According to ML-r²SCAN with HSE06's shift, non-crystalline Nb$_{0.87}$Ta$_{0.13}$O$_{2.5}$ (remark: a learned potential made the glass; this method failed a lab check) has a predicted E$_{g}$ (Tauc) of 4.16 eV.